A fitted model's guesses for real and hypothetical materials (not simulated directly)

When the (0 0 1) AmI2Se2 surface [P-1, #2] is calculated with ML-r2SCAN, the specific surface energy is 0.1 J m-2.